Properties predicted by machine learning for materials that may not exist (not simulated directly).

| Compound | Space group | Functional | Remark | Result |
|---|---|---|---|---|
| Hf3Ti2Sn | Pmmm | ML-r2SCAN meta-GGA | probably metallic, and in good metals electrons carry most of the heat | minimum lattice thermal conductivity 0.649 W/(m K) |
| melt-quenched amorphous Al0.79Zr0.14Y0.07O0.63N0.63 | - | ML-r2SCAN+rVV10 | a learned potential made the glass | mean coordination of the cations 4.53 |